Machine-learning estimates, not calculations

Compound	System	Theory	Result
cubic Y2O3	In on Y's site next to interstitial N	ML-predicted HSE06	binding energy of the pair in charge state -1 0.32 eV
3C-SiC	Ni interstitial directly beside B substituting for C	ML-HSE06	E_B (neutral) 1.53 eV